Estimates, from a fitted model

Columns: ML-estimated unit-cell parameter c [Å]; ML-estimated Debye temperature [kelvin]; ML-estimated highest optical phonon frequency [cm⁻¹]
TaB1.8816Mg0.0384 [P6/mmm] is 3.700 650 820
Si(RhGe)2 [I4/mmm, no. 139] is 7.82 350 390
Zn0.9Zr0.1O [P6_3mc, no. 186] is 8.54 420 630
LiYW3O8 [P3m1, no. 156] is 9.49 420 840
GdIn2 [P6/mmm, no. 191] is 5.49 200 180
K2Zn3SiP4 [I4/mmm] is 11.94 330 440
CuSiTeO6 [P312, no. 149] is 6.18 480 920
KZnO2 [I-4m2, no. 119] is 9.02 340 690